Estimates for ideal, clean interfaces

ML-r2SCAN+rVV10 gives the TiO₂(101) [P4₂/mnm]/hexagonal BaNiO₃(10-10) interface an interfacial work of separation of 0.8 J/m^2. ML-r2SCAN+rVV10 gives the orthorhombic Y₄C₅(110)/orthorhombic Al₂TiO₅(011) interface (remark: this method failed a lab check: work of separation) an interfacial work of separation of 1.1 J/m^2. ML-r2SCAN+rVV10 gives Pm-3m LaSn3(100) on Fm-3m TmN(100) (remark: this method failed a lab check: work of separation) an interfacial work of separation of 1.6 J/m^2. ML-r2SCAN+rVV10 predicts that P42/mnm Ti2N(110) on Fm-3m Rh(110) has an interfacial work of separation of 6.3 J/m^2.